formula	functional	remark	electron barrier [eV]
L12 HfIr3(111) on top of rhombohedral LaSb5O12(10-14)	ML-r2SCAN+rVV10 with HSE06 band edges	this method failed a lab check	1.55
I4/mcm Ir3Si(101) on P-3m1 SrZn2As2(0001)	ML-r2SCAN+rVV10 with HSE06 band edges	this method failed a lab check	0.54
CsCl-type PrHg(100) on top of cubic CdTe(110)	ML-r2SCAN+rVV10 with HSE06 band edges	this method failed a lab check; 4f levels left out	0.01
hexagonal ZrB2(0001) on top of trigonal La2O2S(0001)	ML-r2SCAN+rVV10 with HSE06 band edges	this method failed a lab check	0.74
tetragonal TiAl3(001) on top of trigonal Ge2As2Te5(0001)	ML-r2SCAN+rVV10 with HSE06 band edges	this method failed a lab check	-0.01
orthorhombic Pd3S(001) on top of trirutile ZnSb2O6(100)	ML-r2SCAN+rVV10 with HSE06 band edges	this method failed a lab check	-0.10
tetragonal TaP(001) on top of cubic CaO(100)	ML-r2SCAN+rVV10 with HSE06 band edges	this method failed a lab check	1.03
δ-NbN(100) on top of cubic RuSi(110)	ML-r2SCAN+rVV10 with HSE06 band edges	this method failed a lab check	0.51
orthorhombic SrRuO3(010) on top of hexagonal Si3N4(10-10)	ML-r2SCAN+rVV10 with HSE06 band edges	this method failed a lab check	4.21
monoclinic NbTe2(20-1) on top of trigonal ZrS2(0001)	ML-r2SCAN+rVV10 with HSE06 band edges	this method failed a lab check	0.31
tetragonal VNi3(101) on top of monoclinic SrBi2O4(100)	ML-r2SCAN+rVV10 with HSE06 band edges	this method failed a lab check	0.34
Pm-3m ZrRu(100) on P63/mmc MoSe2(0001)	ML-r2SCAN+rVV10 with HSE06 band edges	this method failed a lab check	0.58
rhombohedral LiPb(11-20) on top of zircon-type ZrSiO4(100)	ML-r2SCAN+rVV10 with HSE06 band edges	this method failed a lab check	1.34
B2 HoRh(110) on top of hexagonal ZnO(0001)B, coincidence cell 2	ML-r2SCAN+rVV10 with HSE06 band edges	this method failed a lab check; 4f levels left out	-0.10
orthorhombic NiSi(011) on top of hexagonal WS2(0001)	ML-r2SCAN+rVV10 with HSE06 band edges	this method failed a lab check	0.56
fcc Pb(111) on top of hexagonal GdInO3(11-20)	ML-r2SCAN+rVV10 with HSE06 band edges	this method failed a lab check; 4f levels left out	0.25